Surrogate-model predictions

baddeleyite-type hafnium oxide, hydrogen–silicon defect pair (H<sub>i</sub>–Si<sub>O</sub>) by ML-hybrid DFT (HSE06) -> binding energy (positive if they attract) (between neutral defects) 3.45 eV